junction between β-Al0.25In0.5Ga1.25O3 and β-(AlxGa1−x)2O3 (x = 0.75) on β-Al0.75Ga1.25O3(−201); an ML model of a dielectric-dependent hybrid with spin–orbit coupling (remark: this method failed a lab check); hole barrier from the first layer into the second: 0.84 eV
junction between NaSbO3 and LaLuO3 on Sr0.5Pb0.5Hf0.5Sn0.5O3(001); an ML model of a dielectric-dependent hybrid with spin–orbit coupling (remark: this method failed a lab check); hole barrier from the first layer into the second: -0.84 eV
junction between PbZrxHf1−xO3 (x = 0.5) and BaZrO3 on KNbO3(001); an ML model of a dielectric-dependent hybrid with spin–orbit coupling (remark: this method failed a lab check); hole barrier from the first layer into the second: 1.08 eV
junction between PbHfO3 and La0.5Bi0.5Sc0.5Lu0.5O3 on SrTiO3(001); an ML model of a dielectric-dependent hybrid with spin–orbit coupling (remark: this method failed a lab check); hole barrier from the first layer into the second: -0.10 eV
β-Al1.25Ga0.75O3/β-Al0.75Ga1.25O3 on β-Al0.5Ga1.5O3(−201); an ML model of a dielectric-dependent hybrid with spin–orbit coupling (remark: this method failed a lab check); hole barrier from the first layer into the second: -0.16 eV
junction between SrSnxTi1−xO3 (x = 0.5) and CaHfO3 on SrSnO3(001); an ML model of a dielectric-dependent hybrid with spin–orbit coupling (remark: this method failed a lab check); hole barrier from the first layer into the second: 0.16 eV
β-Al0.25Ga1.75O3/β-Al1.25In0.25Ga0.5O3 on β-Al0.5Ga1.5O3(010); an ML model of a dielectric-dependent hybrid with spin–orbit coupling (remark: this method failed a lab check); hole barrier from the first layer into the second: 0.17 eV
junction between β-(AlxGa1−x)2O3 (x = 0.75) and β-AlxIn1−xGaO3 (x = 0.5) on β-Al1.5Ga0.5O3(−201); an ML model of a dielectric-dependent hybrid with spin–orbit coupling (remark: this method failed a lab check); hole barrier from the first layer into the second: -0.87 eV
junction between β-Al1.25In0.25Ga0.5O3 and β-Al1.5In0.25Ga0.25O3 on β-Al1.25Ga0.75O3(010); an ML model of a dielectric-dependent hybrid with spin–orbit coupling (remark: this method failed a lab check); hole barrier from the first layer into the second: 0.07 eV
PbHfO3/NaSbO3 on KTaO3(001); an ML model of a dielectric-dependent hybrid with spin–orbit coupling (remark: this method failed a lab check); hole barrier from the first layer into the second: 1.37 eV
β-AlIn0.25Ga0.75O3/β-Al1.5In0.5O3 on β-Al0.5Ga1.5O3(010); an ML model of a dielectric-dependent hybrid with spin–orbit coupling (remark: this method failed a lab check); hole barrier from the first layer into the second: 0.16 eV
AgTa0.75Nb0.25O3/KTaO3 on LaScO3(001); an ML model of a dielectric-dependent hybrid with spin–orbit coupling (remark: this method failed a lab check); hole barrier from the first layer into the second: 0.57 eV
junction between BaSnO3 and LaScO3 on PbSnO3(001); an ML model of a dielectric-dependent hybrid with spin–orbit coupling (remark: this method failed a lab check); hole barrier from the first layer into the second: -0.56 eV
KTa0.5Nb0.5O3/SrSn0.75Ti0.25O3 on Sr0.5Ca0.5HfO3(001); an ML model of a dielectric-dependent hybrid with spin–orbit coupling (remark: this method failed a lab check); hole barrier from the first layer into the second: 0.45 eV
junction between KTaxNb1−xO3 (x = 0.75) and SrSnO3 on GdScO3(001); an ML model of a dielectric-dependent hybrid with spin–orbit coupling (remark: this method failed a lab check); hole barrier from the first layer into the second: 0.52 eV
junction between AgNbO3 and CaSnxGe1−xO3 (x = 0.5) on SrTiO3(001); an ML model of a dielectric-dependent hybrid with spin–orbit coupling (remark: this method failed a lab check); hole barrier from the first layer into the second: 1.47 eV
KNbO3/K0.5Ag0.5Ta0.5Nb0.5O3 on K0.5Ag0.5TaO3(001); an ML model of a dielectric-dependent hybrid with spin–orbit coupling (remark: this method failed a lab check); hole barrier from the first layer into the second: -0.19 eV
β-Al0.5In0.5GaO3/β-Al1.5Ga0.5O3 on β-Al0.5In0.5GaO3(−201); an ML model of a dielectric-dependent hybrid with spin–orbit coupling (remark: this method failed a lab check); hole barrier from the first layer into the second: 0.64 eV
KTa0.5Nb0.5O3/Y0.5Bi0.5ScO3 on SrTiO3(001); an ML model of a dielectric-dependent hybrid with spin–orbit coupling (remark: this method failed a lab check); hole barrier from the first layer into the second: -1.11 eV
β-Al1.5Ga0.5O3/β-Al0.5In0.25Ga1.25O3 on β-Ga2O3(010); an ML model of a dielectric-dependent hybrid with spin–orbit coupling (remark: this method failed a lab check); hole barrier from the first layer into the second: -0.22 eV
AgTaO3/SrTiO3 on KTa0.5Sb0.5O3(001); an ML model of a dielectric-dependent hybrid with spin–orbit coupling (remark: this method failed a lab check); hole barrier from the first layer into the second: 0.26 eV
NaTaO3/SrGeO3 on Na0.5Ag0.5Ta0.5Nb0.5O3(001); an ML model of a dielectric-dependent hybrid with spin–orbit coupling (remark: this method failed a lab check); hole barrier from the first layer into the second: -0.48 eV
junction between BaTiO3 and CaZrO3 on NdScO3(001); an ML model of a dielectric-dependent hybrid with spin–orbit coupling (remark: this method failed a lab check); hole barrier from the first layer into the second: 0.83 eV
junction between PbZrO3 and PbHfxGe1−xO3 (x = 0.5) on CaZrO3(001); an ML model of a dielectric-dependent hybrid with spin–orbit coupling (remark: this method failed a lab check); hole barrier from the first layer into the second: 0.15 eV
junction between β-(AlxIn1−x)2O3 (x = 0.75) and β-AlInxGa1−xO3 (x = 0.5) on β-Ga2O3(−201); an ML model of a dielectric-dependent hybrid with spin–orbit coupling (remark: this method failed a lab check); hole barrier from the first layer into the second: -0.29 eV
junction between β-(AlxGa1−x)2O3 (x = 0.75) and β-Al1.25In0.5Ga0.25O3 on β-Ga2O3(−201); an ML model of a dielectric-dependent hybrid with spin–orbit coupling (remark: this method failed a lab check); hole barrier from the first layer into the second: -0.47 eV
junction between BaHfxTi1−xO3 (x = 0.75) and KTaxNb1−xO3 (x = 0.5) on SrZr0.5Hf0.5O3(001); an ML model of a dielectric-dependent hybrid with spin–orbit coupling (remark: this method failed a lab check); hole barrier from the first layer into the second: -0.35 eV
junction between SrZrxTi1−xO3 (x = 0.5) and SrHfxSn1−xO3 (x = 0.75) on KTa0.75Nb0.25O3(001); an ML model of a dielectric-dependent hybrid with spin–orbit coupling (remark: this method failed a lab check); hole barrier from the first layer into the second: 0.40 eV
junction between PbHfO3 and SrZrO3 on SrHfO3(001); an ML model of a dielectric-dependent hybrid with spin–orbit coupling (remark: this method failed a lab check); hole barrier from the first layer into the second: 1.28 eV
junction between SrxPb1−xSnO3 (x = 0.5) and PbZrxHf1−xO3 (x = 0.75) on SrTiO3(001); an ML model of a dielectric-dependent hybrid with spin–orbit coupling (remark: this method failed a lab check); hole barrier from the first layer into the second: -0.21 eV
junction between Ba0.5Sr0.5Hf0.25Sn0.75O3 and PbZrxSn1−xO3 (x = 0.75) on SrHf0.5Ti0.5O3(001); an ML model of a dielectric-dependent hybrid with spin–orbit coupling (remark: this method failed a lab check); hole barrier from the first layer into the second: -1.37 eV
junction between CaZrxTi1−xO3 (x = 0.75) and KxNa1−xSbO3 (x = 0.5) on BaSnO3(001); an ML model of a dielectric-dependent hybrid with spin–orbit coupling (remark: this method failed a lab check); hole barrier from the first layer into the second: 0.03 eV